{"formula": "amorphous Y72Fe28 oxynitride with 29% N", "xc": "ML-r2SCAN+rVV10", "remark": "a learned potential made the glass", "Young's modulus of elasticity [GPa]": 108}